Formula  Space group  Theory  Remark  Result
CaBi2/GaSb(100) interface  -  ML-r²SCAN with HSE06 band edges  this method failed a lab check  electron Schottky barrier 0.17 eV
BFeO2  Pmm2, #25  ML-r2SCAN meta-GGA  without LO-TO splitting  highest phonon wavenumber at q = 0 (without LO–TO splitting) 1168 cm^-1